crystalline PtRu on amorphous HfSiO4 | ML-r2SCAN meta-GGA (remark: a learned potential made the glass) | W_sep (unrelaxed): 0.85 J m-2
LiCu3AlSbO6 (P-6c2) | ML-HSE06 hybrid DFT | predicted energy gap: 2.47 eV